## Ir in Fm-3m, dilute Bi solute
ML-r²SCAN results
enthalpy of solution from the pure element: 2.98 eV